ML estimates (not simulated directly):

ML-HSE06+D3 gives BiF7Hg2 (R-3m) a predicted band gap of 3.5 eV.

ML-HSE06 gives Mg3P6S24Ti4 (P1) a predicted band gap of 1.8 eV.

ML-HSE06 predicts that ZnSeO4 (zinc selenate) (I41/a) has a predicted band gap of 4.3 eV.

ML-HSE06 gives Ba3CaS4Se4 (Cccm) a predicted band gap of 1.5 eV.